Task: estimate the ML-r2SCAN+rVV10 result for CsNaTe (P4/nmm).
Answer: m_e* (∥ ab) 0.264 m_e